Machine-learning estimates, not calculations

monoclinic HfO2, Be_i-Cu_i complex by ML-predicted HSE06 (remark: shallow levels aren't counted) => transition level below conduction band (+4/+3) 3.92 eV
α-Al2O3, Zn_Al substitution beside Ga in place of one O atom by estimated HSE06 (remark: shallow levels aren't counted) => 0/-1 thermodynamic level below the CBM 3.95 eV